{"formula": "amorphous SiO2/HfO2 stack with an oxide layer whose cations are 75% tantalum and 25% cerium", "xc": "ML-r2SCAN meta-GGA", "remark": "a learned potential made the glass; this method failed a lab check; the HfO2 is largely crystalline", "threshold shift [V]": -0.384}
{"formula": "orthorhombic HgTb2(101) slab", "sg": "Pnma", "xc": "ML-r²SCAN+rVV10", "surface energy [J/m2]": 1.34}
{"formula": "tetragonal Fe4Zr3", "sg": "I4/mmm", "xc": "ML-r2SCAN meta-GGA", "plasma frequency [eV]": 3.36}
{"formula": "Ca2N/ML MoSSe (S side down) contact", "xc": "ML-r²SCAN+rVV10", "unrelaxed work of separation [J/m²]": 1.81}
{"formula": "triclinic MnCoSr2O2S2", "sg": "P1", "xc": "ML-r2SCAN meta-GGA", "shear modulus [GPa]": 32.5}
{"formula": "film of cubic GaP (110) on cubic TiIr3 (111)", "xc": "ML-r²SCAN+rVV10", "remark": "this method failed a lab check", "work of separation [J/m²]": 3.17}
{"formula": "cubic Al2MnV(211) slab", "sg": "F-43m", "xc": "ML-r2SCAN meta-GGA", "work function [eV]": 4.20}
{"formula": "orthorhombic W2C (101)/cubic CdTe (110) contact", "xc": "ML-r²SCAN+rVV10 with HSE06 band edges", "remark": "this method failed a lab check", "electron barrier [eV]": 0.07}
{"formula": "orthorhombic U3GeS2", "sg": "Immm", "xc": "ML-r2SCAN meta-GGA", "shear modulus [GPa]": 46.1}
{"formula": "triclinic GaCd8P15", "sg": "P1", "case": "substitutional O on the P site (OP)", "xc": "ML-r²SCAN with HSE06 band edges", "remark": "further charges may be stable", "transition level above valence band (0/-1) [eV]": 1.20}
{"formula": "trigonal HfY3LaN4", "sg": "P-3", "case": "neutral vacant N site (VN), N-rich conditions", "xc": "ML-r2SCAN meta-GGA", "formation energy [eV]": 4.37}
{"formula": "Pd (110)/ML Bi2Se3 contact", "xc": "ML-r²SCAN+rVV10 with HSE06 band edges", "remark": "this method failed a lab check", "electron barrier [eV]": -0.43}